Estimates, from a fitted model

For each compound: ML-estimated energy gap [electron volts]; ML-estimated atomic volume [Å³/atom]; ML-estimated highest phonon frequency [cm-1]; ML-estimated thermal conductivity [W/(m K)]; ML-estimated Young's modulus [GPa]
Ca$_{2}$MgN$_{2}$ 2.44, 16.01, 564, 4.84, 125
Na$_{0.8}$Li$_{0.2}$ScSe$_{2}$O$_{6}$ 5.41, 14.32, 873, 1.86, 60
Cu$_{3}$Sb$_{0.99}$As$_{0.01}$S$_{4}$ 0.88, 19.61, 337, 3.27, 71
P4/nmm LuCdTeO 1.83, 20.9, 445, 1.72, 73
Cs$_{2}$LiLaI$_{6}$ 4.20, 44.5, 179, 0.388, 16.0
Cd$_{3}$C$_{2}$N$_{4}$Cl$_{2}$ 3.81, 16.48, 1849, 1.93, 44.9
BaTi$_{2}$SeS$_{8}$ 1.40, 22.7, 497, 0.95, 43.9
Ca$_{4}$MnIn$_{2}$Te$_{3}$S$_{5}$ 1.84, 26.6, 337, 1.11, 50.1